Approximate values from a learned model for materials that may not exist.

At the ML-r2SCAN+rVV10 level, β-Zr$_2$N$_2$S(10-10) covered by rhombohedral Bi$_2$Te$_2$Se(0001) (remark: this method failed a lab check) shows an interface separation energy of 0.3 J m⁻². According to ML-r2SCAN+rVV10, cubic antiperovskite Ca$_3$PN(100) covered by cubic AlP(100) (remark: this method failed a lab check) has an interface separation energy of 2.1 J m⁻². According to ML-r2SCAN+rVV10, face-centered cubic Al(110) covered by hexagonal Pt$_2$B(0001) (remark: this method failed a lab check) has an interface separation energy of 3.9 J m⁻². According to ML-r2SCAN+rVV10, cubic LaNi$_2$(111) covered by bct In(101) (remark: this method failed a lab check) has an interface separation energy of 2.2 J m⁻². At the ML-r2SCAN+rVV10 level, orthorhombic CsO(011) covered by tetragonal Th$_2$N$_2$Te(103) (remark: this method failed a lab check) shows an interface separation energy of 0.3 J m⁻². According to ML-r2SCAN+rVV10, CaFe2O4-type SrY$_2$O$_4$(100) covered by cubic Ir(100) (remark: this method failed a lab check) has an interface separation energy of 1.2 J m⁻². At the ML-r2SCAN+rVV10 level, orthorhombic Bi$_2$TeO$_6$(110) covered by orthorhombic IrSi(101) (remark: this method failed a lab check) shows an interface separation energy of 2.4 J m⁻². According to ML-r2SCAN+rVV10, cubic InP(110) covered by orthorhombic ScSi(001) (remark: this method failed a lab check) has an interface separation energy of 1.3 J m⁻². At the ML-r2SCAN+rVV10 level, cubic AlP(111)A covered by cubic Mo$_3$Si(100), lattice match 2 (remark: this method failed a lab check) shows an interface separation energy of 3.0 J m⁻². According to ML-r2SCAN+rVV10, cubic PmPo(100) covered by rhombohedral Ni$_3$Se$_2$(10-11) (remark: this method failed a lab check) has an interface separation energy of 1.4 J m⁻². According to ML-r2SCAN+rVV10, tetragonal YSi$_2$(001) covered by tetragonal CuGaS$_2$(103) (remark: this method failed a lab check) has an interface separation energy of 1.4 J m⁻². At the ML-r2SCAN+rVV10 level, cubic In$_2$O$_3$(110) covered by monoclinic Bi$_2$Se$_3$O$_{10}$(100) (remark: this method failed a lab check) shows an interface separation energy of 0.9 J m⁻². At the ML-r2SCAN+rVV10 level, orthorhombic ZnGeN$_2$(010) covered by tetragonal MnIr(110) (remark: this method failed a lab check) shows an interface separation energy of 2.7 J m⁻². At the ML-r2SCAN+rVV10 level, grossite CaAl$_4$O$_7$(100) covered by cubic LaRu$_2$(111) (remark: this method failed a lab check) shows an interface separation energy of 1.5 J m⁻². At the ML-r2SCAN+rVV10 level, hexagonal Tm(0001) covered by Cu3Au-type VIr$_3$(110) (remark: this method failed a lab check) shows an interface separation energy of 5.0 J m⁻². According to ML-r2SCAN+rVV10, α-Co$_2$Si(001) covered by cubic YPt$_3$(110) (remark: this method failed a lab check) has an interface separation energy of 4.3 J m⁻².